1. Au, dilute Ag impurity: ML-r2SCAN solution enthalpy referenced to the pure solute element -0.2 eV
2. Os(0001)/SrHfO$_3$(001) interface: ML-r²SCAN+rVV10 with HSE06 band edges n-type Schottky barrier 2.2 eV
3. MnTiO$_3$(01-12)/AlP(110) heterojunction, lattice match 2: ML-r²SCAN+rVV10 with HSE06 band edges valence band discontinuity ΔE$_v$ (positive if higher in MnTiO$_3$) -1.2 eV
4. amorphous La65Hf23Fe12 oxide: ML-r²SCAN+rVV10 (remark: a learned potential made the glass) density 6.8 g/cm3